Crystal  Symmetry  Functional  Distance to the next conduction band of its spin [eV]
GeNiO6Sn  P-31c  ML-r2SCAN+U  0.01